Estimated by a model fitted to DFT

P42/mnm SnO2(100) on top of Pbam Bi2Al4O9(010) was studied in surrogate r²SCAN+rVV10, where its W_sep equals 0.31 J m⁻².

Within surrogate r²SCAN+rVV10, Pnma Ir3Si4(100) on P-3m1 ThCu2P2(10-11) (remark: this method failed a lab check: work of separation) is found to have a W_sep of 2.03 J m⁻².

Pm-3m HoRh(110) on top of Cmc21 Si2N2O(100) was studied in surrogate r²SCAN+rVV10 (remark: this method failed a lab check: work of separation), where its W_sep equals 3.43 J m⁻².

Within surrogate r²SCAN+rVV10, V(110) on MoSi-ended Mo3Si(001) (A15 structure) (remark: this method has passed no lab check, and failed one on pairs that react) is found to have a W_sep of 5 J m⁻².

the Zn(0001)–bismite-type Bi2O3(010) interface was studied in surrogate r²SCAN+rVV10 (remark: this method failed a lab check: a work of adhesion's change between two substrates), where its W_sep equals 0.53 J m⁻².

P6/mmm YGa2(11-20) on top of P4/mmm Sr2Nb5O9(001) was studied in surrogate r²SCAN+rVV10, where its W_sep equals 1.45 J m⁻².

Within surrogate r²SCAN+rVV10, Fm-3m BaSe(100) on P-31m Li2ZrF6(10-10) is found to have a W_sep of 0.61 J m⁻².

Pm-3m ThTe(111) on top of Pm-3m TmIn3(100) was studied in surrogate r²SCAN+rVV10, where its W_sep equals 1.96 J m⁻².